Machine-learned estimates follow: all values approximate what the named method would give, and none is a calculation or measurement. Some random noise has been added.

The short answer is that the ML-predicted r2SCAN meta-GGA interfacial segregation energy (energy at the preferred interface site, taking the semiconductor interior as zero) for a single nitrogen interstitial at the interface of Si(110) with an overlayer of Au (fcc) (remark: an idealized interface) is -1.5 eV.
System: the vacancy-dopant cluster Mg2V in diamond cubic silicon with cobalt at an interstitial site attached (remark: all defects neutral); functional: ML-predicted HSE06 hybrid DFT; interstitial trapping energy: about 2.35 eV.
For Ru(0001) deposited over hydrogen at 5.7 atoms per nm² on β-silicon nitride-structured Si3N4(10-10) (remark: this method failed its lab check), ML-predicted r²SCAN+rVV10 gives the relaxed interfacial work of separation as about 1.66 J m-2.
For Ag on Hf's site next to Co on Hf's site in HfZrO4 (Pc, an ordered alloy), we find the ML-predicted HSE06 hybrid DFT binding energy Eb (energy cost of separating the pair) for neutral pair from neutral constituents to be -0.01 eV.
If you need the dopant segregation energy (positive if the dopant prefers the semiconductor interior to every interface site) for one hydrogen atom in an interstitial position sitting between the W (bcc) film and the SiGe(001) surface (remark: an idealized interface), ML-predicted r2SCAN meta-GGA gives -0.8 eV.
System: an interstitial Ni atom complexed with Se incorporated on the N sublattice in zinc-blende BN; functional: ML-predicted HSE06 hybrid DFT; pairing energy (neutral pair from neutral constituents, energy cost of separating the pair): 1.1 eV.
Question: For the Ba(110)/TaN-terminated Ta2N(10-11) boundary decorated with 2.8e14 atoms/cm² of oxygen (remark: this method has passed no lab check, and failed one on pairs that react), what is the relaxed work of adhesion in ML-predicted r²SCAN+rVV10? Answer: about 1.72 J m-2.
Entry for an interstitial niobium atom neighboring hydrogen incorporated on the oxygen sublattice in hafnium oxide (No. 29): ML-predicted HSE06 hybrid DFT binding energy (positive if they attract) (between neutral defects) = 2.12 eV.
At the ML-predicted HSE06 hybrid DFT level, the E_bind (neutral defects, positive = bound) for the complex formed by vanadium in an interstitial position and a missing N atom in hexagonal BN is 3.8 eV.
As for the Ni(001)/bixbyite-structured In2O3(110) stack with a sheet density of 5.5e14 chlorine atoms per cm² between the layers (remark: not checked against measurements), the relaxed separation energy per unit area with ML-predicted r2SCAN meta-GGA comes out at about 0.07 J m-2.
With the ML-predicted HSE06 hybrid DFT functional, the association energy for neutral defects (energy cost of separating the pair) for a complex of an interstitial vanadium atom and a substitutional Cl impurity at the As site in GaAs works out to 0.5 eV.
Based on ML-predicted HSE06 hybrid DFT, the binding energy (neutral pair relative to its separate neutral parts, positive if bound) for the 1NN complex of a single chromium atom replacing Mo with cobalt on the Mo sublattice in MoSe2 monolayer is estimated at 1.0 eV.
The ML-predicted r2SCAN meta-GGA data give the dopant segregation energy (best interface site relative to the semiconductor interior, negative if the interface is preferred) for an interface between Hf5Ge3 (Mn5Si3 type) and Si(001) containing an interstitial sulfur atom (remark: an idealized interface) as -2.9 eV.
The ML-predicted r2SCAN meta-GGA data give the interface segregation energy (lowest-energy interface site minus semiconductor bulk site) for a substitutional zinc atom at an interface site in the Yb/Ge(111) stack (remark: an idealized interface) as about -0.5 eV.
The ML-predicted HSE06 hybrid DFT E_bind (> 0 is attractive) for neutral defects for Co on B's site next to Si on As's site in cubic BAs (F-43m) is 0.8 eV.
